Neural-network predictions for possibly hypothetical materials

We ran ML-DFT (r2SCAN) on an isolated Ir solute atom in Zn (I4₁/amd, No. 141) and found that its ΔH_sol (elemental solute reference) is -0.53 eV. We ran ML-DFT (r2SCAN) on Rh₄PAs₃ (P4₂/m, No. 84) and found that its intraband plasma frequency is 3.04 eV. We ran ML-r2SCAN with hybrid band edges on the a-Ta₀.₆Mg₀.₄O₁.₅₄N₀.₁₇–gallium nitride interface (remark: a learned potential made the glass; this method failed a lab check) and found that its barrier height for electrons going from GaN to Ta₀.₆Mg₀.₄O₁.₅₄N₀.₁₇ is 1.34 eV. We ran ML-r2SCANh on layered perovskite Ca₃Ti₂O₇ (remark: without LO-TO splitting) and found that its maximum zone-center phonon frequency (no LO-TO splitting) is 796 cm^-1. When RbAg₂In₉ (I4₁/amd, No. 141) is calculated with ML-DFT (r2SCAN), the intraband plasma frequency is 3.96 eV. When the iron (110)/palladium monosilicide (111) interface is calculated with ML-r2SCAN+rVV10 (remark: this method failed a lab check), the interfacial cleavage energy is 3.66 J m-2. We ran ML-DFT (r2SCAN) on Ca₃LaAl₈ (P3m1, No. 156) (remark: without LO-TO splitting) and found that its maximum zone-center phonon frequency (no LO-TO splitting) is 341 cm^-1. When Zn₂B₂Cu₂Ti₂O₁₁ (Pmc2₁, No. 26) is calculated with ML-r2SCAN+U (remark: without LO-TO splitting), the maximum zone-center phonon frequency (no LO-TO splitting) is 1172 cm^-1. We ran ML-DFT (r2SCAN) on the largely disordered PdNi/a-HfO₂ interface, with 2 interfacial O atoms per nm² (remark: a learned potential made the glass) and found that its W_sep (unrelaxed) is 2.02 J m-2. We ran ML-r2SCAN+rVV10 with HSE06 band edges on the strontium metaniobate (010)/indium phosphide (110) heterojunction and found that its barrier height for holes going from SrNb₂O₆ to InP is -2.87 eV. When LaMg4Ti2CuMo22 (I-42m) is calculated with ML-DFT (r2SCAN), the predicted E_gap is 0.00 eV. When ThMn₃Al₈Cr (Cmc2₁, No. 36) is calculated with ML-DFT (r2SCAN), the intraband plasma frequency is 1.90 eV. When Cd₇Cu₃Ni₁₄Se₂₃ (P2₁/m, No. 11) is calculated with ML-hybrid DFT (HSE06), the predicted E_gap is 0.00 eV. We ran ML-r2SCAN+rVV10 on the (101) facet of BaGeP₂ (I-42d, No. 122) and found that its ionization potential is 3.25 eV. We ran ML-r2SCAN with hybrid band edges on amorphous Al0.9Ga0.1O0.6N0.6 on InGaSb2 (remark: a learned potential made the glass; this method failed a lab check) and found that its barrier height for electrons going from InGaSb₂ to Al₀.₉Ga₀.₁O₀.₆N₀.₆ is 2.21 eV. When O diffusion via vacancies in Ac₂Ti₂O₇ (Fd-3m, No. 227) (ion charge: -2, path: the easiest) is calculated with ML-HSE06 on a learned potential's paths, the migration energy barrier is 0.37 eV. When a-(SnO₂)₀.₈₅₇(Nb₂O₅)₀.₁₂(Al₂O₃)₀.₀₂₃ is calculated with ML-r2SCAN with HSE06's shift (remark: a learned potential made the glass; this method failed a lab check), the predicted Tauc band gap is 3.20 eV. We ran ML-DFT (r2SCAN) on LaAl₇V₇Ge₅N₇ (I-42d, No. 122) and found that its predicted E_gap is 0.00 eV. When Th₃NiCu (P2₁/c, No. 14) is calculated with ML-DFT (r2SCAN), the elastic shear modulus is 21.3 GPa. We ran ML-DFT (r2SCAN) on Sr₂Cu₂Sn (C2/c, No. 15) and found that its predicted E_gap is 0.00 eV. We ran ML-DFT (r2SCAN) on a-(SiO₂)₀.₆₃(SrO)₀.₂₉(TiO₂)₀.₀₈ (remark: a learned potential made the glass) and found that its formation energy per atom is -3.07 eV per atom. We ran ML-r2SCAN+rVV10 on Hf2SnO5Se (P63/mmc) and found that its compression modulus is 168 GPa. We ran ML-r2SCAN with HSE06's shift on a-Si₀.₆Ba₀.₄O₀.₃₂N₀.₈₆ (remark: a learned potential made the glass; this method failed a lab check) and found that its predicted Tauc band gap is 3.52 eV. When TaMoC₂ (P6₃/mmc, No. 194) is calculated with ML-r2SCAN, from the Fermi surface, the average plasma frequency is 4.68 eV. When K₂Pd₃S₄ (Pbcn, No. 60) is calculated with ML-evGW0, the predicted E_gap is 2.36 eV. When the (201) facet of FeSi₃ (P4₂/mnm, No. 136) is calculated with ML-DFT (r2SCAN), the surface energy σ is 1.58 J m-2. We ran ML-r2SCAN+rVV10 with HSE06 band edges on ML WSSe (Se side down) on a HfSiS electrode (remark: this method failed a lab check) and found that its electron injection barrier is 1.48 eV. We ran ML-hybrid DFT (HSE06) on amorphous As75Al25 oxynitride with 23% N (remark: a learned potential made the glass) and found that its predicted energy gap including band tails is 3.63 eV. We ran ML-DFT (r2SCAN) on the (10-10) facet of NaZnIr₆Ag₂B₂ (P6/mmm, No. 191) and found that its surface energy σ is 1.58 J m-2. We ran ML-DFT (r2SCAN) on TmZrGa (Pnma, No. 62) (remark: 4f levels left out) and found that its predicted E_gap is 0.00 eV. When Zn₃Sb₄As₂O₁₂ (P-1, No. 2) is calculated with ML-r2SCAN and HSE06, the static ε_r is 9.9. We ran ML-hybrid DFT (HSE06) on K₂Al₂SiO₆ (Cc, No. 9) and found that its predicted E_gap is 5.82 eV.